Estimates from a network trained on simulations for real and hypothetical materials (not simulated directly):

ML-r2SCAN+rVV10 with HSE06 band edges predicts that the interface between Al (001) and MgF<sub>2</sub> (100) has an electron barrier of 2.3 eV.
ML-r2SCAN+rVV10 with HSE06 band edges gives the interface between Co (0001) and KCl (001) an electron barrier of 2.8 eV.
ML-r2SCAN+rVV10 with HSE06 band edges predicts that the interface between Ir (111) and NaCl (001) has an electron barrier of 3.6 eV.
ML-r2SCAN+rVV10 with HSE06 band edges gives CuAu(101) on BaO(110) (rock salt structure) an electron barrier of 1.2 eV.
ML-r2SCAN+rVV10 with HSE06 band edges predicts that CuPd(110) on Ti-ended PbTiO3(100) (tetragonal perovskite structure) has an electron barrier of 1.1 eV.
ML-r2SCAN+rVV10 with HSE06 band edges gives the interface between CuAu (101) and SrO (110) an electron barrier of 2.1 eV.
ML-r2SCAN+rVV10 with HSE06 band edges predicts that the interface between CuAu (101) and layered boron nitride-structured BN (0001) has an electron barrier of 3.5 eV.
ML-r2SCAN+rVV10 with HSE06 band edges predicts that the interface between RuAl (110) and Si-terminated La<sub>2</sub>SiO<sub>5</sub> (010) has an electron barrier of 2.2 eV.